# Output of a DFT surrogate for known or invented materials (not first-principles results)

Task: estimate the ML-r²SCAN result for the (311) face of Ti$_{3}$Pt$_{4}$Cu (space group Pmma).
Answer: work function 4.47 eV

Q: What does ML-r²SCAN give for Dy$_{4}$Se$_{3}$N$_{4}$ (space group C2/m)?
A: The bulk modulus is 89 GPa.